# A fitted model's guesses for possibly hypothetical materials (not first-principles results)

We ran ML-PBE0 on Ba7C6Ca2N20O15Si12 (No. 1) and found that its estimated energy gap is 5.93 eV.
We ran ML-hybrid DFT (HSE06) on C7GaN7Sc2Si4 (No. 9) and found that its estimated energy gap is 2.11 eV.
We ran ML-hybrid DFT (HSE06) on AgLiO (No. 139) and found that its estimated energy gap is 2.35 eV.
When Hf2O5S (No. 14) is calculated with ML-DD-r2SCANH with spin-orbit coupling, the estimated energy gap is 5.06 eV.
When F5N5Sn2Ti3 (No. 31) is calculated with ML-GW (G0W0 from r2SCAN), the estimated energy gap is 2.35 eV.
When S3Ta (No. 2) is calculated with ML-GW (G0W0 from r2SCAN), the estimated energy gap is 0.91 eV.
We ran ML-GW (G0W0 from r2SCAN) on CaMgP2Ra (No. 36) and found that its estimated energy gap is 1.95 eV.
When H2O3Pt (No. 19) is calculated with ML-hybrid DFT (HSE06), the estimated energy gap is 3.14 eV.
We ran ML-hybrid DFT (HSE06) on O4UY (No. 12) and found that its estimated energy gap is 2.97 eV.
When CeN4O12 (No. 86) is calculated with ML-hybrid DFT (HSE06), the estimated energy gap is 3.13 eV.
When C10H14N8O2 (No. 2) is calculated with ML-hybrid DFT (HSE06), the estimated energy gap is 4.13 eV.
We ran ML-hybrid DFT (HSE06) on K2Cu2YS4 (Pnnm) and found that its estimated energy gap is 0.00 eV.
We ran ML-hybrid DFT (HSE06) on F4GdK (No. 63) and found that its estimated energy gap is 8.52 eV.
When AsBO4 (No. 9) is calculated with ML-hybrid DFT (HSE06), the estimated energy gap is 6.58 eV.
We ran ML-hybrid DFT (HSE06) on SrMgNi(PO4)2 (R32) and found that its estimated energy gap is 5.54 eV.
When Ba2LiNaO6 (No. 2) is calculated with ML-hybrid DFT (HSE06), the estimated energy gap is 4.44 eV.